Surrogate-model predictions

compound & symmetry & case & theory & remark & +1/0 level, VBM-referenced [eV] \\
\hline
HfO2 & Pca21 & Ca_Hf-Fe_Hf complex & ML-HSE06 & shallow levels aren't counted & 0.71 \\
4H-SiC & - & F on C's site next to interstitial C & ML-HSE06 & shallow levels aren't counted & 2.19 \\